Output of a DFT surrogate for possibly hypothetical materials (not first-principles results)

| Formula | Space group | Case | Functional | Remark | Result |
|---|---|---|---|---|---|
| C10H8CaF4O6 | C2/c | - | ML-r²SCAN+rVV10, without spin-orbit coupling, over all directions | - | conduction-band effective mass 6.2 m₀ |
| yttrium tantalate | I4_1/a | - | ML-r²SCAN, with HSE06's ε∞ | - | low-frequency dielectric constant 19.0 |
| Ti2Ni2In (100) | P4/mbm | - | ML-r2SCAN meta-GGA | - | work function φ 3.90 eV |
| Sr0.5Ba0.5HfO3–BaSnO3 heterointerface on a (001) SrHf0.75Ti0.25O3 substrate | - | - | an ML model of a dielectric-dependent hybrid with spin–orbit coupling | this method failed a lab check | band offset CBM(BaSnO3) − CBM(Ba0.5Sr0.5HfO3) -2.75 eV |
| magnesium pyrophosphate | C2/m | point defect Cu_{Mg} | ML-r²SCAN with HSE06 band edges | further charges may be stable | donor level (+/0) above E_v 0.59 eV |
| InP–GaSb0.375As0.625 heterointerface on a (001) GaAs substrate | - | - | ML-HSE06 with spin–orbit coupling | this method failed a lab check | band offset VBM(InP) − VBM(GaAs0.625Sb0.375) -0.82 eV |
| CuHg8Pd4Pt3 | P4/mmm | - | ML-r2SCAN meta-GGA | - | Drude plasma energy ħΩ_p 5.88 eV |
| Hg3BeSe4 | P4/mbm | neutral point defect Vac_{Hg}, Hg-rich conditions | ML-r²SCAN+rVV10 | - | formation energy 1.57 eV |
| zinc silicon phosphide | I-42d | point defect Fe_{Zn}, in the growth environment that most promotes this defect | ML-r²SCAN with HSE06 band edges | further charges may be stable | formation energy with the Fermi level at midgap 0.95 eV |
| RbZn4Bi3 (111) | P4/mmm | - | ML-r2SCAN meta-GGA | - | work function φ 3.63 eV |
| CsK2Br3 | P-3m1 | - | ML-r²SCAN+rVV10 | - | conduction-band effective mass 0.39 m₀ |
| MgGaCrO4 | Imma | - | ML-r2SCAN meta-GGA | - | conduction-band effective mass 0.83 m₀ |
| CoMnSeO6 (100) | C2/c | - | ML-r2SCAN meta-GGA | - | ionization potential 6.92 eV |
| TmMg7 | I4/mmm | - | ML-r2SCAN meta-GGA | - | formation enthalpy -0.01 eV per atom |
| Y2CrS6 | C2/m | - | ML-r²SCAN+rVV10 | - | Drude plasma energy ħΩ_p 1.44 eV |
| Na2CoO3 | Pc | T/K = 300 | ML-r2SCAN meta-GGA | - | isotopically pure lattice thermal conductivity 3.3 W m⁻¹ K⁻¹ |
| melt-quenched amorphous Si-K-P-O (cation ratio Si:K:P = 42:30:28) | - | - | ML-r²SCAN+rVV10 | a learned potential made the glass | mass density ρ_m 2.34 g cm⁻³ |
| K3Al2(PO4)3 | Cmc2_1 | - | ML-r2SCAN meta-GGA | - | formation enthalpy -2.74 eV per atom |
| Zr6Cu2Mo6Au | C2/m | - | ML-r2SCAN meta-GGA | - | estimated bandgap 0.00 eV |
| GdSi on a c-BN(110) substrate | - | - | ML-r²SCAN with HSE06 band edges | this method failed a lab check; 4f levels left out | Schottky barrier height for electrons 2.51 eV |
| CePd2Cu | P6_3/mmc | - | ML-r2SCAN meta-GGA | - | formation enthalpy -0.60 eV per atom |
| melt-quenched amorphous Si-doped Al2O3 (22 cation % Si) | - | - | ML-HSE06 hybrid DFT | a learned potential made the glass | estimated E_g (with band tails) 5.42 eV |
| Se2S (100) | C2 | - | ML-r²SCAN+rVV10 | - | ionization potential 5.47 eV |
| melt-quenched amorphous Zr27Y10.5Si2.8O28N31.6 | - | - | ML-r²SCAN with HSE06's shift | a learned potential made the glass; this method failed a lab check | estimated Tauc-plot optical bandgap 3.08 eV |
| Al2O3 covered by ZrN | - | - | ML-r2SCAN meta-GGA | a learned potential made the glass | W_sep (unrelaxed) 2.09 J m-2 |
| SrPdAu | I4_1md | - | ML-r2SCAN meta-GGA | - | Drude plasma energy ħΩ_p 3.78 eV |
| melt-quenched amorphous arsenic-antimony-tellurium-selenium (7 at.% As, 10 at.% Sb, 24 at.% Te and 59 at.% Se) | - | - | ML-r²SCAN+D3 | a learned potential made the glass | ΔE_form 0.02 eV per atom |
| magnesium orthosilicate | Pnma | point defect Mg_{i}, in the growth environment that most promotes this defect | ML-r²SCAN with HSE06 band edges | further charges may be stable | formation energy with the Fermi level at midgap 1.14 eV |
| aluminum in gold at 550 K | - | - | ML-r2SCAN meta-GGA | - | free energy of grain boundary segregation -0.29 eV |
| magnesium | P6_3/mmc | zinc dissolved at low concentration | ML-r2SCAN meta-GGA | - | solution enthalpy referenced to the pure solute element 0.02 eV |
| melt-quenched amorphous antimony-tellurium-selenium (59 at.% Sb, 16 at.% Te and 25 at.% Se) | - | - | ML-r²SCAN+rVV10 | a learned potential made the glass | modulus of elasticity 25.0 GPa |
| Al3FeO6 (110) | Cmc2_1 | - | ML-r2SCAN meta-GGA | - | ionization potential 6.36 eV |